Machine-learning estimates, not calculations

formula & theory & remark & work of separation [J m⁻²] \\
\hline
Ru (0001)/OsAs$_{2}$ (010) interface & ML-estimated r2SCAN+rVV10 & this method failed a lab check: work of separation & 3.22 \\
Ru$_{5}$Si$_{3}$ (010)/Gd$_{2}$BiO$_{2}$ (103) interface & ML-estimated r2SCAN+rVV10 & - & 2.13 \\
InSe (0001) [P6$_{3}$/mmc]/SrGd$_{2}$O$_{4}$ (100) interface & ML-estimated r2SCAN+rVV10 & - & 0.33 \\
Ta$_{2}$Se (001)/Ba$_{2}$OTe (001) interface & ML-estimated r2SCAN+rVV10 & this method failed a lab check: work of separation & 0.39 \\
In (110)/CdTe (100) interface & ML-estimated r2SCAN+rVV10 & this method failed a lab check: work of separation & 0.49 \\
Bi (0001) deposited on TiB (210) & ML-estimated r2SCAN+rVV10 & this method has passed no lab check, and failed one on pairs that react & 1.34 \\
P-3m1 SiTe2(10-10) on Fm-3m Co2FeAl(110) & ML-estimated r2SCAN+rVV10 & - & 2.11 \\
ZrN (100)/NbGe$_{2}$ (0001) interface & ML-estimated r2SCAN+rVV10 & - & 2.22 \\
Sc$_{2}$C (0001)/VB (010) interface & ML-estimated r2SCAN+rVV10 & - & 3.72 \\
hexagonal Co (0001)/Mg$_{3}$Sb$_{2}$ (0001) interface & ML-estimated r2SCAN+rVV10 & this method failed a lab check: work of separation & 1.92 \\
Au (110)/SrMoO$_{4}$ (112) interface & ML-estimated r2SCAN+rVV10 & this method failed a lab check: work of separation & 0.6 \\
Cr(110) on Ti5Si3(10−10) (Mn5Si3 structure) & ML-estimated r2SCAN+rVV10 & this method has passed no lab check, and failed one on pairs that react & 4.51 \\